Properties predicted by machine learning (not simulated directly):

* tetragonal Y6SO12 (001) surface [P4]: ML-DFT-r2SCAN predicted surface electronic gap 3.49 eV
* monoclinic ScSbSe3 (10-1) surface [P21/m]: ML-DFT-r2SCAN predicted surface electronic gap 0.66 eV
* monoclinic SrSnMoO6 (101) surface [P2/m]: ML-DFT-r2SCAN predicted surface electronic gap 2.09 eV
* monoclinic SrLa2Te2Se2 (010) surface [P2/m]: ML-r2SCAN+rVV10 predicted surface electronic gap 1.30 eV
* Ba3AgBiCl6 [R-3c], (01-12) surface: ML-DFT-r2SCAN predicted surface electronic gap 1.69 eV
* monoclinic Ca2Au2MnS5 (31-1) surface [C2/m]: ML-DFT-r2SCAN predicted surface electronic gap 0.75 eV
* tetragonal Ca4P2Te (110) surface [I-42d]: ML-r2SCAN+rVV10 predicted surface electronic gap 1.37 eV
* hexagonal NaCaAs (10-10) surface [P63/mmc]: ML-r2SCAN+rVV10 predicted surface electronic gap 1.02 eV
* Ca2SF5 [C2/m], (001) surface: ML-DFT-r2SCAN predicted surface electronic gap 3.01 eV
* orthorhombic SbO(AsO4) [P212121], (310)-oriented surface: ML-DFT-r2SCAN predicted surface electronic gap 1.09 eV
* Ba2ScInSe4 [Pnc2], (010) surface: ML-r2SCAN+rVV10 predicted surface electronic gap 0.66 eV
* orthorhombic BaIn2Se4 (011) surface [Cccm]: ML-r2SCAN+rVV10 predicted surface electronic gap 2.04 eV
* La5CuS8 [I-4], (103) surface: ML-r2SCAN+rVV10 predicted surface electronic gap 1.27 eV
* tetragonal RbZn2AlTe4 (001) surface [I-42m]: ML-r2SCAN+rVV10 predicted surface electronic gap 1.63 eV
* monoclinic Lu3MnCd2CuO9 (131) surface [C2/m]: ML-r2SCAN+U predicted surface electronic gap 0.63 eV
* AgMgNiF6 [C2/c], (11-1) surface: ML-r2SCAN+U predicted surface electronic gap 0.44 eV
* trigonal Ba3CeNp2O9 (10-10) surface [P-3m1]: ML-DFT-r2SCAN predicted surface electronic gap 0.62 eV
* AgAl3P2Te2 [P-4m2], (114) surface: ML-r2SCAN+rVV10 predicted surface electronic gap 0.73 eV
* La6TeO12 [R-3], (0001) surface: ML-DFT-r2SCAN predicted surface electronic gap 3.34 eV
* monoclinic CuCrZrS4 (20-1) surface [P2]: ML-DFT-r2SCAN predicted surface electronic gap 0.45 eV
* orthorhombic CsPrZnTe3 (001) surface [Cmcm]: ML-r2SCAN+rVV10 (remark: 4f levels left out) predicted surface electronic gap 1.55 eV
* tetragonal Be2SiO4 (100) surface [P4122]: ML-DFT-r2SCAN predicted surface electronic gap 5.25 eV
* AlMo2O2Cl7 [C2/c], (100) surface: ML-r2SCAN+U+rVV10 predicted surface electronic gap 2.23 eV
* RbGaMo2O8 [P-3m1], (01-11) surface: ML-DFT-r2SCAN predicted surface electronic gap 3.99 eV
* C12H14O16Ni3 [P-1], (100) surface: ML-r2SCAN+rVV10 predicted surface electronic gap 2.78 eV
* rhombohedral LuOF (11-20) surface [R-3m]: ML-DFT-r2SCAN predicted surface electronic gap 4.96 eV
* monoclinic Ba2GaSbO6 (101) surface [P21]: ML-DFT-r2SCAN predicted surface electronic gap 1.58 eV
* tetragonal LiBaN (112) surface [P42/mmc]: ML-DFT-r2SCAN predicted surface electronic gap 0.24 eV
* triclinic BaAs3O8 (102) surface [P-1]: ML-r2SCAN+U predicted surface electronic gap 3.07 eV
* CaTiF6 [R-3], (11-20) surface: ML-DFT-r2SCAN predicted surface electronic gap 4.90 eV
* orthorhombic Pm2Y4Te3Se6 (101) surface [Immm]: ML-r2SCAN+rVV10 (remark: 4f levels left out) predicted surface electronic gap 0.83 eV
* Nd3EuTa3NbZn8O24 [P1], (02-1) surface: ML-DFT-r2SCAN (remark: 4f levels left out) predicted surface electronic gap 0.48 eV